Surrogate-model predictions

[ML-predicted r2SCAN+rVV10] NaCl-type ThSe(100)/cubic ZnSe(110) interface (remark: this method failed a lab check: work of separation): work of separation = 0.8 J m⁻²
[ML-predicted r2SCAN+rVV10] interface between Co(0001) and SrHfO3(001) (remark: this method failed a lab check: a work of adhesion's change between two substrates): work of separation = 1.6 J m⁻²